# Values estimated by a neural network for known or invented materials

When C₁₆H₁₆N₂O₂ (space group P-1) is calculated with ML-r2SCAN+rVV10, the effective mass of holes is 7.0 m₀.
When the (120) surface of GeS (space group P42/m) is calculated with ML-RPBE, the DFT-RPBE adsorption energy E_ads of H is 0.74 eV.
When the amorphous SiO₂/HfO₂ interface modified by an oxide layer of 75 at.% Li and 25 at.% Ga on a cation basis is calculated with ML-r2SCAN (remark: a learned potential made the glass; this method failed a lab check; the HfO2 is largely crystalline), the shift in threshold voltage is -0.702 V.
When the (100) surface of SiGeMo4O10 (space group P-421m) is calculated with ML-r2SCAN, the E_vac − E_VBM is 5.22 eV.
When Tl₂O₃ (space group Im-3) is calculated with ML-r2SCAN+rVV10, the compression modulus is 135 GPa.
We ran ML-r2SCAN on a-Al-Si-Sc-O (cation ratio Al:Si:Sc = 79:15:6) (remark: a learned potential made the glass) and found that its ΔEf is -3.13 eV per atom.
We ran ML-r2SCAN on the (10-10) surface of La3UO6Cl3 (space group P63/m) and found that its specific surface energy is 0.54 J/m2.
We ran ML-r2SCAN on Hf₂C (space group Fd-3m) and found that its ρ(300 K) is 28.3 uOhm cm.
We ran an ML model of a dielectric-dependent hybrid with spin–orbit coupling on Sr0.5Pb0.5Hf0.5Ti0.5O3/BaZr0.5Sn0.5O3 on GdScO3(001) (remark: this method failed a lab check) and found that its valence band offset of Sr₀.₅Pb₀.₅Hf₀.₅Ti₀.₅O₃ with respect to BaZr₀.₅Sn₀.₅O₃ is 1.43 eV.
When SrF₂ (111)/BaGeF₆ (11-20) is calculated with ML-r2SCAN+rVV10 with HSE06 band edges, the valence band offset of SrF₂ with respect to BaGeF₆ is 0.93 eV.
We ran ML-r2SCAN on CaCu₂As₂ (space group I4/mmm) and found that its free-carrier plasma frequency is 4.11 eV.
When the neutral oxygen vacancy (V_O) in CoTiTaO₆ (space group P4₂nm) (in the oxygen-rich limit) is calculated with ML-r2SCAN+U, the formation enthalpy is 3.46 eV.
We ran ML-r2SCAN on the (10-14) MgZn₂TeO₆ surface (space group R3) and found that its E_vac − E_VBM is 6.79 eV.
We ran ML-r2SCAN+rVV10 on the YF₃ (010)/BeO (11-20) interface (remark: this method failed a lab check) and found that its ideal work of separation (W_sep) is 0.81 J/m2.
When RbTl5Cl6 (space group C2/m) is calculated with ML-r2SCAN+rVV10, the effective mass of holes is 0.88 m₀.
When the (211) K₂HgO₂ surface (space group I4/mmm) is calculated with ML-r2SCAN, the specific surface energy is 0.31 J/m2.